Rough figures, taken from calculations and perturbed at random.

The value we adopt for the approximate DFT (r2SCAN) lowest energy found relative to the nearest pair (charge -2, 5.08 Å apart) of N replacing S next to Ta replacing Mo in 2H-moly disulfide (P6_3/mmc) is -0.05 eV.
System: Cu migration by the vacancy mechanism in Ru (P63/mmc, hcp, on Ru's site, paired with a vacancy of Ru); functional: approximate DFT (r2SCAN); solute-vacancy binding energy (positive if they attract): 0.27 eV.
The transition level above valence band (-1/-3) for F replacing O next to a missing Ge atom in α-quartz germanium(IV) oxide (remark: F_O–v_Ge(-3) may not be converged; F_O–v_Ge can rearrange into a lower defect), according to approximate DFT (r2SCAN), is about 3.1 eV.
The approximate r2SCAN+rVV10 with HSE06 band edges number for the hole barrier from the lower sheet into the upper of GaS on Mo0.75W0.25S2 (remark: this method failed a lab check: barrier for holes) is about 0.67 eV.
Applied to O-vacancy-assisted migration of O-site S in corundum aluminum(III) oxide (neutral charge state) (remark: At the highest saddle the closed shell isn't the lowest electronic state), approximate hybrid DFT (HSE06) gives the top of the highest hop in which the guest moves as about 5.18 eV.
